(10-1)-oriented lithium aluminum oxide surface [C2/m] by ML-r2SCAN -> ionization potential (IP) 5.99 eV
(100)-oriented aluminium vanadate surface [I4₁md] by ML-r2SCAN -> ionization potential (IP) 7.59 eV
(102)-oriented Zn₂TeS surface [I-42d] by ML-r2SCAN -> ionization potential (IP) 5.79 eV
(001)-oriented V₂OF₈ surface [C2/c] by ML-r2SCAN+rVV10 -> ionization potential (IP) 10.25 eV
Mg2PN3 [Cmce], (010) surface by ML-r2SCAN -> ionization potential (IP) 4.15 eV
(110)-oriented Ag₂SiP₂ surface [I-42d] by ML-r2SCAN -> ionization potential (IP) 5.36 eV
K3Pa3SnPd2S9 [Cm], (201) surface by ML-r2SCAN+D4 -> ionization potential (IP) 4.28 eV
(0001)-oriented GaCo₂F₇ surface [P6₃/mmc] by ML-r2SCAN+U -> ionization potential (IP) 7.26 eV